Surrogate-model predictions

Within estimated r2SCAN, Cᵢ diffusion in HfO₂ in Pca2₁, #29 (polar orthorhombic, neutral charge state) is found to have a migration barrier of 1.51 eV.
Si_{Mo}-W_{Mo} in 2H-MoS₂ was studied in ML-HSE06, where its binding energy (positive if they attract) (Si_Mo(0) + W_Mo(0) → Si_Mo–W_Mo(0)) equals -0.17 eV.
Within ML-estimated HSE06, Li_{Ga}-Zn_{Ga} in GaP (remark: shallow levels aren't counted) is found to have a transition level above valence band (0/-1) of 0.15 eV.
Hf_{In}-Nb_{In} in InP was studied in ML-estimated HSE06, where its binding energy (positive if they attract) (Fermi level at the valence band's top) equals -0.56 eV.
Li_{B}-Niᵢ in h-BN was studied in ML-estimated HSE06, where its binding energy (positive if they attract) (between neutral defects) equals 4.5 eV.
Within ML-estimated HSE06, Cd on Si's site next to I on O's site in α-quartz SiO2 in P3221 is found to have a binding energy (positive if they attract) (Cd_Si(0) + I_O(+1) → Cd_Si–I_O(+1)) of 3.89 eV.
C_{O}-F_{O} in cassiterite (SnO₂) was studied in ML-HSE06, where its binding energy (positive if they attract) (C_O(+6) + F_O(+1) → C_O–F_O(+7)) equals -1.66 eV.
Within surrogate r2SCAN, Caᵢ diffusion in Sc₂O₃ in Ia-3, #206 (bixbyite, 2+ charge state) is found to have a migration barrier of 1.88 eV.
Cl_{O}-N_{O} in cuprite Cu₂O was studied in ML-HSE06 (remark: shallow levels aren't counted), where its transition level above valence band (+1/0) equals 0.26 eV.
Within ML-predicted HSE06, N_{Si}-Oᵢ in 3C-SiC is found to have a binding energy (positive if they attract) (between neutral defects) of 1.21 eV.
Within estimated r2SCAN, Ga migration by the vacancy mechanism in Si in Fd-3m (diamond-cubic, on Si's site, paired with a vacancy of Si, charge -2) is found to have a migration barrier of 1.29 eV.
Within estimated HSE06, N_{O}-Sr_{In} in bixbyite In₂O₃ (remark: shallow levels aren't counted) is found to have a transition level above valence band (+3/+2) of 1.26 eV.